Calculated results with some random noise added

compound	space group	system	functional	remark	result
cubic diamond (C)	-	B on C's site next to N on C's site	approximate HSE06	-	E(0/-1) − E_VBM 4.68 eV
zinc-blende GaAs	F-43m	O_As substitutional defect paired with Mg occupying one Ga site at nearest-neighbour distance	approximate HSE06	-	ε(-1/-2) above the valence band maximum 1.57 eV
wurtzite GaN	-	Li on the Ga sublattice and the Mg-on-Ga substitution on neighbouring sites	approximate HSE06	-	-2/-3 level relative to the VBM 1.56 eV
HfZrO4	Pc	Sc at a site normally held by Hf adjacent to substitutional Sr on the Hf site, an ordered alloy	approximate HSE06	-	ε(0/-1) above the valence band maximum 0.47 eV
alpha-quartz SiO2	-	1NN complex of the O vacancy with the Hf-on-Si substitution	approximate HSE06	at or just beyond a band edge in HSE06	-1/-2 thermodynamic level (from VBM) 8.05 eV
wurtzite AlN	P63mc	vacancy left by a missing N atom adjacent to substitutional Ga on the Al site	approximate HSE06	-	-1/-2 thermodynamic level (from VBM) 5.25 eV
polar orthorhombic HfO2	-	complex of one Sr atom in place of a host Hf atom and substitutional Sr on the Hf site at nearest-neighbour separation	approximate HSE06	-	-1/-2 thermodynamic level (from VBM) 1.1 eV
cubic Y2O3	-	nearest-neighbor pair of the oxygen vacancy and hafnium replacing an yttrium atom	approximate HSE06	-	transition level above valence band (-1/-2) 5.76 eV